Surrogate-model predictions

cubic NbO (100)/hexagonal NiAs (10-11) interface by ML-estimated r2SCAN+rVV10 → work of separation 3.26 J/m²
cubic Co<sub>2</sub>MnSi (110)/trigonal CaCd<sub>2</sub>Sb<sub>2</sub> (0001) interface by ML-estimated r2SCAN+rVV10 (remark: this method failed a lab check: work of separation) → work of separation 1.69 J/m²
Pbcn V2C(110) on Cmcm Fe3Al2Si4(010) by ML-estimated r2SCAN+rVV10 → work of separation 4.83 J/m²
cubic TiC(100)/hexagonal BaNiO₃(101̄0) stack by ML-estimated r2SCAN+rVV10 (remark: this method failed a lab check: work of separation) → work of separation 0.4 J/m²
cubic SnTe (100)/tetragonal CuAlS<sub>2</sub> (110) interface by ML-estimated r2SCAN+rVV10 → work of separation 0.48 J/m²
P63/mmc Mg(0001) on Pm-3m YPd3(111) by ML-estimated r2SCAN+rVV10 → work of separation 2.36 J/m²
fcc Pd (111)/hexagonal MnTe (0001) interface by ML-estimated r2SCAN+rVV10 (remark: this method failed a lab check: work of separation) → work of separation 2.03 J/m²
orthorhombic Nb<sub>2</sub>B<sub>3</sub> (010)/hexagonal Nb<sub>2</sub>AlC (0001) interface by ML-estimated r2SCAN+rVV10 → work of separation 4.58 J/m²